# Output of a DFT surrogate for real and hypothetical materials (not simulated directly)

When PtMoTe4 (P2_1/m, #11) is calculated with ML-DFT-r2SCAN, the room-temperature resistivity is 106 uOhm cm.

When LuZrC2 (Amm2, #38) is calculated with ML-DFT-r2SCAN, the room-temperature resistivity is 30 uOhm cm.

When Sr2Sn5Pd5Pt4Rh3 (Pm, #6) is calculated with ML-DFT-PBEsol, the room-temperature resistivity is 39 uOhm cm.

We ran ML-DFT-r2SCAN on Y21Sc3Al8Sb4 (R-3, #148) and found that its room-temperature resistivity is 210 uOhm cm.

We ran ML-DFT-r2SCAN on YZrTi2Si2 (P-6m2) and found that its room-temperature resistivity is 55 uOhm cm.

When Hf3TaN4 (Pm-3m, #221) is calculated with ML-DFT-r2SCAN, the room-temperature resistivity is 19 uOhm cm.

We ran ML-DFT-r2SCAN on Y2Co2C3 (P-4m2, #115) and found that its room-temperature resistivity is 52 uOhm cm.

We ran ML-DFT-r2SCAN on YCd3 (P6_3/mmc, #194) and found that its room-temperature resistivity is 23 uOhm cm.

We ran ML-DFT-r2SCAN on ZrNb2P3 (Immm, #71) and found that its room-temperature resistivity is 35 uOhm cm.

We ran ML-DFT-r2SCAN on Ti4BN2 (Cmcm, #63) and found that its room-temperature resistivity is 41 uOhm cm.

When Sc5Cu10Sb2Rh3 (P4/mmm, #123) is calculated with ML-DFT-r2SCAN, the room-temperature resistivity is 41 uOhm cm.

When HoPd2Au2 (I4/mmm, #139) is calculated with ML-DFT-r2SCAN, the room-temperature resistivity is 10 uOhm cm.

We ran ML-DFT-PBEsol on MgGa6Fe2Co3 (P2_13, #198) and found that its room-temperature resistivity is 100 uOhm cm.

When Tb4Zn3Al (Im-3m, #229) is calculated with ML-DFT-PBEsol, the room-temperature resistivity is 58 uOhm cm.

When Pd5HSe2 (I4/mmm) is calculated with ML-DFT-r2SCAN, the room-temperature resistivity is 56 uOhm cm.

When Zn8In7Cu4P17 (Fmm2, #42) is calculated with ML-DFT-r2SCAN, the room-temperature resistivity is 50 uOhm cm.